Estimates, from a fitted model

For each compound: ML-estimated linear thermal expansion coefficient [10⁻⁶/K]; ML-estimated enthalpy of formation from the elements [eV/at.]
HoTa0.5Nb0.5O4 8.7, -3.53
LaCl3O12 27.7, -0.70
Ir0.38Re0.62 5.7, -0.24
CaSb2Te4 (P42/mbc) 17.4, -0.57
DyTlSe2 15.2, -1.51
P2Ir3Se9 10.9, -0.35
NaH0.06F0.94 33.4, -2.89
K2Zn3O4 14.0, -1.72
CuErSb2 14.8, -0.65
Sm3Ce2Mg4H23 15.1, -0.50
KLiS0.8W0.2O4 (P63) 26.9, -2.15
Cs0.02Rb0.98Cl 38.3, -2.25
Ni0.22Zn0.78O 12.1, -1.65
Ba6Ti3Si2Pd3O22 9.9, -2.74
Cu3Dy2(SiO4)3 5.7, -2.69
Cr1.1Rh0.9 10.5, -0.09
Ti2Sc2O7 9.3, -3.56
Y2.98Sr0.02GaO6 10.4, -3.54
ErBa4B3O10 11.4, -3.22
Ir1.17Ge0.83 9.0, -0.25
Te0.768PdS1.152 7.5, -0.28
Eu3HfSb12S23 15.4, -0.72
Er3Pr2Yb2I3O9 11.4, -3.38
Co2Pt1.2O1.8 9.6, -0.91